Machine-learning estimates, not calculations

monoclinic HfO2 (P21/c), Y on Hf's site next to interstitial Cr
functional: ML-hybrid DFT (HSE06)
pair binding energy (energy released on pairing) for Y_Hf^{1-} + Cr_i^{3+} ⇌ (Y_Hf-Cr_i)^{2+}: 0.93 eV

2H-WSe2 (P63/mmc), Sc on W's site next to interstitial H
functional: ML-hybrid DFT (HSE06)
pair binding energy (energy released on pairing) for p-type limit, E_F = E_v: 0.64 eV

corundum (Al2O3), Y-on-Al substitution complexed with a Zr-on-Al substitution
functional: estimated hybrid DFT (HSE06)
pair binding energy (energy released on pairing) for Y_Al^{0} + Zr_Al^{1-} + e⁻ ⇌ (Y_Al-Zr_Al)^{2-}: 0.97 eV

4H-SiC, F-on-C substitution complexed with a N-on-Si substitution
functional: ML-predicted hybrid DFT (HSE06)
pair binding energy (energy released on pairing) for F_C^{1+} + N_Si^{1-} ⇌ (F_C-N_Si)^{0}: 3.18 eV